Estimated by a model fitted to DFT

* α-quartz SiO2 (P3221), Sc at a site normally held by Si next to the N-on-O substitution: estimated HSE06 charge-conserving binding energy for N_O(-1) + Sc_Si(-1) → N_O–Sc_Si(-2) -1.61 eV